| Formula | Space group | Functional | 33 component of the elastic stiffness tensor in Voigt notation [GPa] |
|---|---|---|---|
| MgTi6In | P4/mmm | ML-r²SCAN | 130 |
| Sr<sub>4</sub>Ca<sub>6</sub>La<sub>8</sub>In<sub>9</sub> | C2/m | ML-r²SCAN | 56 |